Estimates for ideal, clean interfaces

We ran ML-predicted r2SCAN+rVV10 on the P63/mmc Ru(10-10)/Pm-3m PrMg(100) interface and found that its work of interfacial separation is 3.86 J/m². When the Fm-3m ZrC(100)/Pnma TiSi(110) interface is calculated with ML-predicted r2SCAN+rVV10, the work of interfacial separation is 1.94 J/m². We ran ML-predicted r2SCAN+rVV10 on P4/mmm FePt(001) on Pnnm CrB4(001) and found that its work of interfacial separation is 4.62 J/m². We ran ML-predicted r2SCAN+rVV10 on Pnma InSbS3(001) on Ibam SiSe2(100) and found that its work of interfacial separation is 0.15 J/m². When the Pm-3m YPt3(100)/Cmcm VB(010) interface is calculated with ML-predicted r2SCAN+rVV10, the work of interfacial separation is 6.19 J/m². We ran ML-predicted r2SCAN+rVV10 on the P63/mmc LiO(0001)/I-42d AgGaSe2(103) interface and found that its work of interfacial separation is 0.58 J/m². When the Fdd2 Y3Ge5(001)/I-42m Cu2HgSiTe4(001) interface is calculated with ML-predicted r2SCAN+rVV10 (remark: this method failed a lab check: work of separation), the work of interfacial separation is 0.86 J/m². We ran ML-predicted r2SCAN+rVV10 on the R-3m RbLaSe2(10-14)/P42/mnm MgH2(100) interface and found that its work of interfacial separation is 0.6 J/m². When Fm-3m Pb(110) on Pm-3m LaMg(110) is calculated with ML-predicted r2SCAN+rVV10, the work of interfacial separation is 1.66 J/m². When the Pm-3m LaZn(111)/P63/mmc Ti(10-10) interface is calculated with ML-predicted r2SCAN+rVV10, the work of interfacial separation is 2.91 J/m². When the I4/mmm TiH2(101)/Pm-3m NdCd(100) interface is calculated with ML-predicted r2SCAN+rVV10, the work of interfacial separation is 1.95 J/m². We ran ML-predicted r2SCAN+rVV10 on the P3112 V6C5(0001)/R-3m TlSbTe2(0001) interface (remark: this method failed a lab check: work of separation) and found that its work of interfacial separation is 0.78 J/m². We ran ML-predicted r2SCAN+rVV10 on the I4/mmm TiAl3(112)/R3m KBrO3(11-20) interface (remark: this method failed a lab check: work of separation) and found that its work of interfacial separation is 5.22 J/m². When P6222 TaGe2(10-11) on Pmc21 AlGaN2(100) [wurtzite (11-20)] is calculated with ML-predicted r2SCAN+rVV10 (remark: this method failed a lab check: work of separation), the work of interfacial separation is 2.22 J/m². We ran ML-predicted r2SCAN+rVV10 on the Pnma FeB(110)/I4/mcm W5Si3(110) interface and found that its work of interfacial separation is 4.34 J/m². We ran ML-predicted r2SCAN+rVV10 on the I-42m V3S(110)/Pnnm CaBr2(010) interface (remark: this method failed a lab check: work of separation) and found that its work of interfacial separation is 0.76 J/m². When the P63/mmc Dy(10-11)/P63/mcm Ti5Si3(0001) interface is calculated with ML-predicted r2SCAN+rVV10, the work of interfacial separation is 2.81 J/m². We ran ML-predicted r2SCAN+rVV10 on the Imm2 Cu2SnTe3(010)/Fm-3m Ni(100) interface and found that its work of interfacial separation is 2.14 J/m². We ran ML-predicted r2SCAN+rVV10 on Fm-3m LaMg3(111) on Pnnm OsP2(001) (remark: this method failed a lab check: work of separation) and found that its work of interfacial separation is 3.4 J/m². When Pna21 ZnCl2(010) on P3m1 CuScS2(11-20) is calculated with ML-predicted r2SCAN+rVV10, the work of interfacial separation is 1.06 J/m². When the Pm-3m FeNi3(110)/P42/mnm SnO2(110) interface is calculated with ML-predicted r2SCAN+rVV10 (remark: this method failed a lab check: work of separation), the work of interfacial separation is 1.94 J/m². When a film of Ir(111) on Mo2N(100) is calculated with ML-predicted r2SCAN+rVV10 (remark: this method has passed no lab check, and failed one on pairs that react), the work of separation (WoS) is 4.23 J/m². We ran ML-predicted r2SCAN+rVV10 on the Pm-3m CsHgF3(100)/P4/nmm BaHI(001) interface and found that its work of interfacial separation is 0.78 J/m². We ran ML-predicted r2SCAN+rVV10 on the Pnma Ni3B(001)/I4/mcm Ta2Si(101) interface and found that its work of interfacial separation is 4.93 J/m². We ran ML-predicted r2SCAN+rVV10 on the P63/mmc NiSb(0001)/Pa-3 PdSb2(100) interface and found that its work of interfacial separation is 2.23 J/m². When a film of Fe(110) on N-ended tungsten carbide-structured TaN(10−12) is calculated with ML-predicted r2SCAN+rVV10 (remark: this method has passed no lab check, and failed one on pairs that react), the work of separation (WoS) is 3.15 J/m². When F-43m CdS(110) on R-3 MgTiO3(10-14) is calculated with ML-predicted r2SCAN+rVV10, the work of interfacial separation is 0.49 J/m². We ran ML-predicted r2SCAN+rVV10 on Pnma Ir2Si(010) on P-43m Cu3VSe4(100) (remark: this method failed a lab check: work of separation) and found that its work of interfacial separation is 1.41 J/m². When the P-3m1 ZrTe2(0001)/Im-3m Cr(111) interface is calculated with ML-predicted r2SCAN+rVV10, the work of interfacial separation is 1.97 J/m². We ran ML-predicted r2SCAN+rVV10 on the P63/mmc Ho(10-10)/Pm-3m ThRh3(110) interface and found that its work of interfacial separation is 4.51 J/m². We ran ML-predicted r2SCAN+rVV10 on I4/mcm Nb5Si3(100) on Fm-3m TaC(100) and found that its work of interfacial separation is 3 J/m². We ran ML-predicted r2SCAN+rVV10 on Fd-3m PrPt2(111) on P63/mmc Ti3Al(0001) and found that its work of interfacial separation is 3.61 J/m².